Q: What does ML-r2SCAN+rVV10 give for amorphous silicon-carbon-nitrogen-hydrogen (9 at.% Si, 67 at.% C, 5 at.% N and 19 at.% H, 2.600 g/cc) (remark: a learned potential made the glass)?
A: The E_form is 0.3 eV/atom.

Q: What does ML-r2SCAN+rVV10 give for amorphous Se67P33 oxide (remark: a learned potential made the glass)?
A: The E_form is -1.4 eV/atom.